Crystal	Space group	System	Theory	Remark	Result
tetragonal Zn$_2$Pt$_9$Sb	P4/mmm, #123	-	ML-DFT-r2SCAN	-	smallest eigenvalue of the unscreened plasma frequency tensor 3.01 eV
Mn2Zn9Ir2Pd4	R-3m	-	ML-DFT-r2SCAN	-	electronic DOS g(E$_F$) 0.268 per eV per atom
tetragonal OMn$_3$Al$_{12}$	P4/mmm, #123	-	ML-DFT-r2SCAN	-	spin polarization ratio at the Fermi level -15 %
monoclinic Au$_3$LaSi$_2$	C2/m, #12	-	ML-DFT-r2SCAN	-	r.m.s. Fermi speed 5.41 ×10⁵ m/s
tetragonal Cu$_8$In$_9$Al$_3$TaCa$_3$	I$\bar{4}$2m, #121	-	ML-DFT-r2SCAN	-	plasmonic quality factor −ε$_1$/ε$_2$ at 633 nm 0.31
Ag2NbO3	Pma2	-	ML-DFT-r2SCAN	-	net magnetization 0.000 μB/atom
Cs4Rb2PAs	P-6m2	-	ML-r2SCAN+rVV10	-	effective mass of electrons along the crystallographic c axis 0.215 m₀
cubic InY$_3$P$_4$	P$\bar{4}$3m, #215	P on the In site	ML-DD-RSH-CAM	further charges may be stable	trap depth E$_c$ − E$_t$ (0/-1) 0.11 eV
rhombohedral Ag$_2$Ga$_3$Zn$_6$Mn$_3$Hf$_8$	R3m, #160	-	ML-DFT-r2SCAN	-	real part of the dielectric function at 633 nm 1.7
monoclinic Ga$_2$PdNiLa	P2$_1$/c, #14	-	ML-DFT-r2SCAN	-	Young's modulus of elasticity 68 GPa
Y3Mn2Ga2	I-43m	-	ML-DFT-r2SCAN	-	DOS(E$_F$) (with SOC) 0.636 per eV per atom
monoclinic BaRaC$_2$O$_6$	P2$_1$/m, #11	-	ML-DFT-r2SCAN	-	elastic constant C$_{33}$ 74 GPa
rhombohedral MgSmPO	R$\bar{3}$m, #166	-	ML-DFT-r2SCAN	-	polaron mass for holes 0.97 m₀
cubic SnPdCoSc	F$\bar{4}$3m, #216	-	ML-DFT-r2SCAN	-	reflectivity for light of wavelength 550 nm 46.8 %
rhombohedral SrCdTl$_2$Br$_6$	R$\bar{3}$, #148	-	ML-r2SCAN+rVV10 shifted to the HSE06 gap	-	refractive index for 589 nm light polarised normal to the c axis 2.03
WPd12In3	P4/mmm	-	ML-DFT-r2SCAN	-	T$_{lum}$ (film thickness 10 nm) 16.6 %
tetragonal RuMnYGe$_2$	I$\bar{4}$m2, #119	-	ML-DFT-r2SCAN	-	logarithmic derivative of the magnetic moment with respect to volume 0.75
tetragonal Ni$_9$FeSb$_2$	P4/mmm, #123	-	ML-DFT-r2SCAN	-	lowest plasmon frequency 17.1 eV
Sn4FeRh5	P4/mmm	-	ML-DFT-r2SCAN	-	elastic constant C$_{12}$ 135 GPa
orthorhombic Zn$_4$Y$_3$Ca$_3$B$_{18}$	Immm, #71	neutral Y vacancy, in the yttrium-rich limit	ML-DFT-r2SCAN	-	change in total magnetization 0.00 μ_B
monoclinic PtHf$_3$Br$_3$	C2/m, #12	-	ML-DFT-r2SCAN	-	electronic DOS g(E$_F$) 0.316 per eV per atom
tetragonal RhPtSi$_2$	P4mm, #99	-	ML-DFT-r2SCAN	-	max. plasma freq. 5.23 eV
monoclinic TiPdBa$_3$	P2$_1$/m, #11	-	ML-DFT-r2SCAN	-	absorptive part ε$_2$ of the complex permittivity for 633 nm light 11.8